1. YOGe2 in P21/m: ML-DFT-r2SCAN shear modulus 45 GPa
2. Ca2ZnAl7 in I41/amd: ML-DFT-r2SCAN shear modulus 34 GPa
3. Sr2Pt2In in C2/c: ML-DFT-r2SCAN shear modulus 30 GPa
4. SnPtCl6 in P-3: ML-r2SCAN+rVV10 shear modulus 8 GPa
5. PaBeAl3C4 in Cm: ML-DFT-r2SCAN shear modulus 117 GPa
6. LaPt2ZnSi in I-4m2: ML-DFT-r2SCAN shear modulus 24 GPa
7. ScTi16B16Ir7 in Pnnm: ML-DFT-r2SCAN shear modulus 161 GPa
8. TiW6Cr in P4/mmm: ML-DFT-r2SCAN shear modulus 126 GPa
9. La2ZrCu2Pb in P1: ML-DFT-r2SCAN shear modulus 27 GPa
10. Nb4Te3W2SO20 in P21: ML-r2SCAN+rVV10 shear modulus 46 GPa
11. Hf7ZrAl2Co24Si14 in P6/mmm: ML-DFT-r2SCAN shear modulus 137 GPa
12. La2S in I4/mmm: ML-r2SCAN+rVV10 shear modulus 31 GPa
13. Na2Sr2Cd15 in R-3m: ML-DFT-r2SCAN shear modulus 20 GPa
14. YSn3Au2Se2 in Amm2: ML-r2SCAN+rVV10 shear modulus 26 GPa
15. Ag3Bi3SnS8 in R-3m: ML-DFT-r2SCAN shear modulus 20 GPa
16. Na3Li15Al5Sn12Rh3 in Pm: ML-DFT-r2SCAN shear modulus 28 GPa
17. ZrNi4P2 in P42/mnm: ML-DFT-r2SCAN shear modulus 90 GPa
18. NiPdSi in P4/nmm: ML-DFT-r2SCAN shear modulus 73 GPa
19. Co5Ir2Ga in Amm2: ML-DFT-r2SCAN shear modulus 85 GPa
20. ordered Pt3Sn0.5Ge0.5 in P4/mmm: ML-DFT-r2SCAN shear modulus 58 GPa
21. NdRu2GeC in Cmcm: ML-DFT-r2SCAN shear modulus 74 GPa
22. Pt5GaSi in P4/mmm: ML-DFT-r2SCAN shear modulus 83 GPa
23. PrHf2Ir2 in I4/mmm: ML-DFT-r2SCAN shear modulus 34 GPa
24. AgHgScSe3 in Cm: ML-r2SCAN+rVV10 shear modulus 14 GPa
25. NdCoO3 in Pnma: ML-r2SCAN+U shear modulus 99 GPa
26. Zr6MgN in P-1: ML-DFT-r2SCAN shear modulus 43 GPa
27. Ca2Pd2I in P63/mmc: ML-DFT-r2SCAN shear modulus 16 GPa
28. Ba5B3N6 in Im-3m: ML-r2SCAN+rVV10 shear modulus 24 GPa
29. CaCu3Au2 in I-42m: ML-DFT-r2SCAN shear modulus 34 GPa
30. IrMoO6 in P21/c: ML-DFT-r2SCAN shear modulus 64 GPa
31. Ti4N in P6/mmm: ML-DFT-r2SCAN shear modulus 78 GPa
32. Ca2Pd3ZnAl4 in P-4m2: ML-DFT-r2SCAN shear modulus 19 GPa